formula & space group & functional & predicted band gap [eV] \\
\hline
Fe4 Ga12 Mn2 O27 & No. 11 & ML-r²SCAN+U & 1.30 \\
Cd24 Ge1 N3 Zn8 & No. 12 & ML-r²SCAN & 0.00 \\